Machine-learning estimates (not simulated directly).

1. amorphous Hf57Sr31W12 oxynitride with 22% N: ML-r2SCAN with HSE06's shift (remark: a learned potential made the glass; this method failed a lab check) predicted E_g (Tauc) 3.70 eV
2. Nb0.52Y0.3Sr0.18Ox glass: ML-r2SCAN with HSE06's shift (remark: a learned potential made the glass; this method failed a lab check) predicted E_g (Tauc) 4.57 eV
3. In–Ag–Ge–Te glass (28 at.% In, 8 at.% Ag, 5 at.% Ge and 59 at.% Te): ML-r2SCAN with HSE06's shift (remark: a learned potential made the glass; this method failed a lab check) predicted E_g (Tauc) 0.64 eV
4. Zr0.49Hf0.39Sc0.12Ox glass: ML-r2SCAN with HSE06's shift (remark: a learned potential made the glass; this method failed a lab check) predicted E_g (Tauc) 5.20 eV
5. Si-Sc-O-N glass (cation ratio Si:Sc = 86:14, N/(N+O) = 0.4): ML-r2SCAN with HSE06's shift (remark: a learned potential made the glass; this method failed a lab check) predicted E_g (Tauc) 4.70 eV
6. Si-Al-Y-O-N glass (cation ratio Si:Al:Y = 50:32:18, N/(N+O) = 0.14): ML-r2SCAN with HSE06's shift (remark: a learned potential made the glass; this method failed a lab check) predicted E_g (Tauc) 5.54 eV
7. Al-B-Hf-O-N glass (cation ratio Al:B:Hf = 41:37:22, N/(N+O) = 0.25): ML-r2SCAN with HSE06's shift (remark: a learned potential made the glass; this method failed a lab check) predicted E_g (Tauc) 4.65 eV
8. Ge–Si–Te–S glass (27 at.% Ge, 32 at.% Si, 14 at.% Te and 27 at.% S): ML-r2SCAN with HSE06's shift (remark: a learned potential made the glass; this method failed a lab check) predicted E_g (Tauc) 1.02 eV
9. amorphous La63Ta37 oxide: ML-r2SCAN with HSE06's shift (remark: a learned potential made the glass; this method failed a lab check) predicted E_g (Tauc) 5.14 eV
10. Si0.46B0.43P0.11Ox glass: ML-r2SCAN with HSE06's shift (remark: a learned potential made the glass; this method failed a lab check) predicted E_g (Tauc) 8.01 eV
11. zirconium titanium oxide glass (Ti/(Zr+Ti) = 0.24): ML-r2SCAN with HSE06's shift (remark: a learned potential made the glass; this method failed a lab check) predicted E_g (Tauc) 4.40 eV
12. Hf0.44Zr0.24Al0.19Si0.13Ox glass: ML-r2SCAN with HSE06's shift (remark: a learned potential made the glass; this method failed a lab check) predicted E_g (Tauc) 5.47 eV
13. B0.5Si0.35K0.15Ox glass: ML-r2SCAN with HSE06's shift (remark: a learned potential made the glass; this method failed a lab check) predicted E_g (Tauc) 7.30 eV
14. Ta0.48Ti0.36Ba0.16Ox glass: ML-r2SCAN with HSE06's shift (remark: a learned potential made the glass; this method failed a lab check) predicted E_g (Tauc) 4.35 eV
15. Si-Y-Zr-O-N glass (cation ratio Si:Y:Zr = 43:39:18, N/(N+O) = 0.53): ML-r2SCAN with HSE06's shift (remark: a learned potential made the glass; this method failed a lab check) predicted E_g (Tauc) 3.63 eV
16. Ga–Ge–Te–Se glass (39 at.% Ga, 2 at.% Ge, 42 at.% Te and 17 at.% Se): ML-r2SCAN with HSE06's shift (remark: a learned potential made the glass; this method failed a lab check) predicted E_g (Tauc) 1.09 eV
17. amorphous Hf72Ba23Al5 oxide: ML-r2SCAN with HSE06's shift (remark: a learned potential made the glass; this method failed a lab check) predicted E_g (Tauc) 5.52 eV
18. amorphous Bi74P21Al5 oxide: ML-r2SCAN with HSE06's shift (remark: a learned potential made the glass; this method failed a lab check) predicted E_g (Tauc) 3.59 eV
19. amorphous Si42Al24Ge19Y15 oxide: ML-r2SCAN with HSE06's shift (remark: a learned potential made the glass; this method failed a lab check) predicted E_g (Tauc) 5.72 eV
20. Si0.27In0.27Ga0.24Ge0.22Ox glass: ML-r2SCAN with HSE06's shift (remark: a learned potential made the glass; this method failed a lab check) predicted E_g (Tauc) 3.61 eV
21. Ge–Si–Te–Se glass (16 at.% Ge, 16 at.% Si, 53 at.% Te and 15 at.% Se): ML-r2SCAN with HSE06's shift (remark: a learned potential made the glass; this method failed a lab check) predicted E_g (Tauc) 0.84 eV
22. Ge–Se–S glass (20 at.% Ge, 66 at.% Se and 14 at.% S): ML-r2SCAN with HSE06's shift (remark: a learned potential made the glass; this method failed a lab check) predicted E_g (Tauc) 1.82 eV
23. amorphous Si79Ca11Al10 oxide: ML-r2SCAN with HSE06's shift (remark: a learned potential made the glass; this method failed a lab check) predicted E_g (Tauc) 7.05 eV
24. Zr-O-N glass (N/(N+O) = 0.82): ML-r2SCAN with HSE06's shift (remark: a learned potential made the glass; this method failed a lab check) predicted E_g (Tauc) 2.66 eV
25. amorphous La71Hf18Zr11 oxide: ML-r2SCAN with HSE06's shift (remark: a learned potential made the glass; this method failed a lab check) predicted E_g (Tauc) 5.15 eV
26. Ge–As–Sb glass (69 at.% Ge, 18 at.% As and 13 at.% Sb): ML-r2SCAN with HSE06's shift (remark: a learned potential made the glass; this method failed a lab check) predicted E_g (Tauc) 0.34 eV
27. GeBScOx glass (Ge:B:Sc = 77:17:6): ML-r2SCAN with HSE06's shift (remark: a learned potential made the glass; this method failed a lab check) predicted E_g (Tauc) 5.09 eV
28. Ge–Te–Se glass (32 at.% Ge, 39 at.% Te and 29 at.% Se): ML-r2SCAN with HSE06's shift (remark: a learned potential made the glass; this method failed a lab check) predicted E_g (Tauc) 0.79 eV
29. amorphous Ga21Ge7Se50Te22: ML-r2SCAN with HSE06's shift (remark: a learned potential made the glass; this method failed a lab check) predicted E_g (Tauc) 1.04 eV
30. Hf-Mg-O-N glass (cation ratio Hf:Mg = 81:19, N/(N+O) = 0.23): ML-r2SCAN with HSE06's shift (remark: a learned potential made the glass; this method failed a lab check) predicted E_g (Tauc) 3.92 eV
31. amorphous Hf72Fe28 oxide: ML-r2SCAN with HSE06's shift (remark: a learned potential made the glass; this method failed a lab check) predicted E_g (Tauc) 4.33 eV
32. Hf–As–Se glass (27 at.% Hf, 10 at.% As and 63 at.% Se): ML-r2SCAN with HSE06's shift (remark: a learned potential made the glass; this method failed a lab check) predicted E_g (Tauc) 1.99 eV